Values estimated by a neural network for possibly hypothetical materials (not calculations)

[ML-r²SCAN+U] Sr2CrYO6 (space group C2/m): hole eff. mass (c direction) = 2.8 m_0